Rough figures, taken from calculations and perturbed at random

We ran approximate HSE06 on a complex of La on the Hf site and Y replacing a Hf atom in monoclinic HfO2 and found that its equilibrium binding energy at the conduction band's bottom is -0.36 eV.
When La on Al's site next to La on Al's site in α-Al2O3 is calculated with approximate HSE06, the binding energy (positive if they attract) (La_Al(0) + La_Al(0) → La_Al–La_Al(0)) is 0.23 eV.
When Mn on Ga's site next to Sc on Ga's site in α-GaN is calculated with approximate HSE06, the complex binding energy for total charge 0 is -0.02 eV.
When interstitial zinc diffusion in SiO2 in P3221 (α-quartz, charge +2) is calculated with approximate r2SCAN, the activation energy for migration (along [0 0 1]) is 0.11 eV.